crystal; space group; functional; elastic constant (C66) [GPa]
MgGaVO4; P4122; ML-r2SCAN+U; 65.2
monoclinic LaIrF7; P21/c; ML-r2SCAN; 26.8
orthorhombic Sn2OSe; Pmc21; ML-r2SCAN+rVV10; 24.3
tetragonal AgSnPt9Rh2Au; I-4; ML-r2SCAN; 86.4
tetragonal Rh2AuZn3Ge4; P-4m2; ML-r2SCAN; 31.1
orthorhombic ordered Hf0.25Zr0.75C; Cmmm; ML-r2SCAN; 173.0
monoclinic Ho2GeO5; P21/c; ML-r2SCAN; 60.4
tetragonal Na6LiAlCl10; I41/a; ML-r2SCAN; 15.1
La4NiSeS2; P2/m; ML-r2SCAN; 33.9
orthorhombic Sr2PbSe4; Ama2; ML-r2SCAN+rVV10 and r2SCAN; 16.5
tetragonal MgPt6Ga; P4/mmm; ML-r2SCAN; 103.2
monoclinic SiHg6Ge2O9; C2; ML-r2SCAN; 21.8
tetragonal La2Cu3MgAl4; P-4m2; ML-r2SCAN; 38.7
monoclinic FVTe2O8; P21/c; ML-r2SCAN+U; 54.8
tetragonal Ge2Se5; I4/m; ML-r2SCAN+rVV10; 10.2
tetragonal CoFe(SO3)2; I-42d; ML-r2SCAN+U; 28.1